Task: estimate the ML-DFT-r2SCAN result for a CuTe contact to InP(001).
Answer: specific interfacial energy 0.37 J/m2